Rough figures, taken from calculations and perturbed at random

approximate HSE06 run on zinc-blende SiGe in F-43m, As in place of one Si atom paired with substitutional As on the Si sublattice, an ordered alloy (remark: As_Si–As_Si(+2) can rearrange into a lower defect; As_Si–As_Si can rearrange into a lower defect) finished: transition level for +2/+1 relative to the VBM = 0.71 eV
approximate HSE06 run on Hf0.5Zr0.5O2 in hafnia's polar orthorhombic form, with Hf and Zr in alternate (001) planes, C on O's site next to Sr on Hf's site (remark: the host may rearrange around C_O–Sr_Hf(+2)) finished: E(+2/0) − E_VBM = 2.57 eV
approximate HSE06 run on wurtzite AlN, missing Al atom beside a B atom occupying an Al site (remark: B_Al–v_Al can rearrange into a lower defect) finished: ε(-1/-2) − E_V = 2.79 eV
approximate HSE06 run on β-Ga2O3, iron replacing a gallium atom beside beryllium at a gallium site finished: binding energy with the Fermi level at the conduction band's bottom = -0.47 eV
approximate HSE06 run on diamond, H interstitial next to Si on the C sublattice (remark: Si_C–H_i(0) is lower with its parts further apart) finished: distance of the 0/-1 level below the conduction band = 1.71 eV
approximate HSE06 run on silicon, indium in place of one silicon atom next to a silicon vacancy finished: binding energy (positive if they attract) (In_Si(-1) + v_Si(-1) → In_Si–v_Si(-2)) = 1.88 eV
approximate HSE06 run on monoclinic ZrO2, gallium on the zirconium site paired with an extra, interstitial fluorine atom (remark: Ga_Zr–F_i(+1) can rearrange into a lower defect; a lower state of Ga_Zr–F_i(+1) may be missing; the host may rearrange around Ga_Zr(+2); F_i(+1) can rearrange into a lower defect; F_i can rearrange into a lower defect) finished: binding energy when E_F lies at the host's own trapped hole's level = 1.75 eV
approximate HSE06 run on wurtzite GaN in P63mc, O on N's site next to interstitial F (remark: F_i can rearrange into a lower defect) finished: binding energy of the pair in charge state 0 = 1.09 eV
approximate HSE06 run on monoclinic HfO2, Lu replacing a Hf atom next to Zr replacing a Hf atom finished: stabilization energy of the pair in Lu_Hf(+1) + Zr_Hf(0) → Lu_Hf–Zr_Hf(+1) = -0.31 eV
approximate HSE06 run on θ-Al2O3, Mg on Al's site next to a vacancy of O finished: ε(+1/-1) referenced to the valence band edge = 3.3 eV
approximate HSE06 run on cubic BN, Be_B substitution paired with a vacancy on the N site (remark: Be_B–v_N(-2) has rearranged away from the named sites; v_N can rearrange into a lower defect) finished: binding energy (positive if they attract) (Fermi level at the conduction band's bottom) = 0.2 eV
approximate HSE06 run on cubic BAs in F-43m, C at an As site paired with the B vacancy finished: thermodynamic charge transition level (-2/-3) from the valence band = 0.92 eV